Learned estimates of DFT results for real and hypothetical materials

Formula; Symmetry; Case; Theory; Remark; Result
Cs3ReO5; P212121; (001)-oriented surface; ML-r2SCAN; -; valence band maximum below the vacuum level 3.83 eV
amorphous As9Ga7Te9Se75; -; -; ML-r2SCAN+D3; a learned potential made the glass; estimated Eg excluding tail states 1.32 eV